Within ML-r²SCAN, CaNiRuB2 (space group Fdd2) is found to have a Poisson ratio of 0.303.